These calculated values have been blurred a little, so none is exact.

For As interstitial migration in 3C-SiC (q=+1, unpaired electrons: 2) (remark: If the spin changes on the way, to 0 unpaired electrons, the barrier in r2SCAN could be as low as 3.18 eV; If the spin changes on the way, to 0 unpaired electrons, the barrier in HSE06 could be as low as 3.10 eV), the migration energy (E_m) for three-dimensional transport at the approximate HSE level of theory is 3.36 eV.
System: diffusion of O-site N via O vacancies in bixbyite Y₂O₃ (q=-1) (remark: At the highest saddle the closed shell isn't the lowest electronic state); functional: approximate r²SCAN; highest solute-jump saddle-point energy E_sp: 2.40 eV.
Here the (+/3+) charge transition level below the CBM for a N-on-O substitution complexed with an Al-on-Hf substitution in polar orthorhombic HfO₂ (Pca2₁) is given by approximate HSE as about 4.1 eV.
Turning to an O-on-N substitution complexed with a C-on-N substitution in wurtzite AlN, the approximate HSE (2-/0) charge transition level above the VBM amounts to 5.32 eV.
The approximate r2SCAN (Ansatz, on a learned potential's structure, grain ang: 14, mesh ang: 32, relaxed ang: 9) prediction for the segregation energy normalized by the number of defects of a (101̄2) ruthenium grain boundary (form 2) containing carbon impurities in interstitial position 3 and on the spacious lattice site is about -0.1 eV.
The entry for a C-on-Si substitution complexed with a C-on-N substitution in beta-Si₃N₄ records the approximate PBE0 E_b for C_N⁺ + C_Si⁺ → (C_N–C_Si)²⁺ (positive = bound) as 0.43 eV.
Q: What is the approximate r²SCAN interfacial segregation energy relative to bulk Si₀.₅Ge₀.₅ for Te substituting for Ge or Si at the interface between Si₀.₅Ge₀.₅ and the Ge(001) substrate (1.55×10¹⁴ cm⁻²) (remark: the alloy is an ordered stand-in)? A: about 0.0 eV.
Applied to Al0.6875Ga0.3125As/AlAs0.5P0.5 on GaAs(001), approximate HSE06+SOC gives the barrier height for electrons going from Al₀.₆₈₇₅Ga₀.₃₁₂₅As to AlAs₀.₅P₀.₅ as -0.43 eV.
Estimated work of adhesion W_ad for rigid separation for a Pt₃Ir/amorphous zirconia gate stack (remark: a learned potential made the glass) (approximate r²SCAN): about 1.4 J m⁻².
At the approximate r2SCAN+rVV10 level, the interfacial work of separation for cubic rubidium selenide (110) on a tetragonal barium ditelluride (112) substrate is 0.49 J m⁻².
The value we adopt for the approximate r2SCAN+rVV10 interfacial work of separation of cubic germanium telluride (111) on a rhombohedral barium hexafluorostannate (112̄0) substrate is 0.3 J m⁻².
Property: barrier height for electrons going from In₂Se₃-tet to CdCl₂; system: a bilayer with cadmium chloride on top of In2Se3-tet; approximate r2SCAN+rVV10 with HSE06 band edges value: about 0.95 eV.
